Estimated by a model fitted to DFT

compound, symmetry, system, functional, remark, result
rutile TiO2, P42/mnm, nearest-neighbour configuration of the C-on-O substitution and an extra K atom between lattice sites, surrogate HSE06, -, binding energy (positive if they attract) (C_O(+6) + K_i(+1) → C_O–K_i(+7)) -0.08 eV
cubic In2O3, -, tantalum substituting for indium next to an iron interstitial, estimated HSE06, -, energy gain upon Ta_In(+2) + Fe_i(0) → Ta_In–Fe_i(+2) 0.05 eV
α-Al2O3, -, 1NN complex of interstitial Be with Sn substituting for Al, surrogate HSE06, -, "complex binding energy, Sn_Al(-1) + Be_i(0) → Sn_Al–Be_i(-1) 1.06 eV"
4H-SiC, -, nearest-neighbor pair of titanium replacing a silicon atom and nitrogen on the silicon site, ML-estimated HSE06, shallow levels aren't counted, location of ε(0/-1) above the valence band edge 2.35 eV
CaF2, Fm-3m, B on Ca's site next to C on Ca's site, estimated HSE06, shallow levels aren't counted, ε(-1/-2) − E_V 7.12 eV
Sc2O3, Ia-3, "C(i)(0), bixbyite", estimated r2SCAN, -, migration enthalpy 2.16 eV
baddeleyite-type HfO2, -, substitutional Ta on the Hf site and the Te_O substitutional defect on neighbouring sites, surrogate HSE06, -, neutral-state association energy 0.58 eV
diamond (C), -, Te atom occupying a C site beside an O_C substitution, ML-HSE06, shallow levels aren't counted, ε(+2/+1) above the valence band maximum 1.43 eV